non-crystalline Ge27Te52S21 by ML-r²SCAN+rVV10 (remark: a learned potential made the glass) => density 4.74 g/cm³
non-crystalline 47.9ZnO·32.3ZrO2·11.4Ga2O3·8.4Al2O3 by ML-r²SCAN+rVV10 (remark: a learned potential made the glass) => density 5.09 g/cm³
non-crystalline Ga19Ge27As54 by ML-r²SCAN+rVV10 (remark: a learned potential made the glass) => density 5.14 g/cm³
amorphous B73P14Mo13 oxide by ML-r²SCAN+rVV10 (remark: a learned potential made the glass) => density 2.54 g/cm³
non-crystalline Ge15Te70S15 by ML-r²SCAN+rVV10 (remark: a learned potential made the glass) => density 5.10 g/cm³
non-crystalline As42Se18S40 by ML-r²SCAN+rVV10 (remark: a learned potential made the glass) => density 3.56 g/cm³
amorphous Sb36Ge20Te44 by ML-r²SCAN+rVV10 (remark: a learned potential made the glass) => density 5.80 g/cm³
a-Co79W12Ta9 by ML-DFT-r2SCAN (remark: a learned potential made the glass) => density 11.71 g/cm³
amorphous Sb49Ge15Te36 by ML-r²SCAN+rVV10 (remark: a learned potential made the glass) => density 5.91 g/cm³
non-crystalline 40.8Nb2O5·31HfO2·28.2TiO2 by ML-r²SCAN+rVV10 (remark: a learned potential made the glass) => density 5.24 g/cm³
a-Ni43Zr28Ti21Mo8 by ML-DFT-r2SCAN (remark: a learned potential made the glass) => density 7.29 g/cm³
non-crystalline Ga23Si67Se10 by ML-r²SCAN+rVV10 (remark: a learned potential made the glass) => density 3.90 g/cm³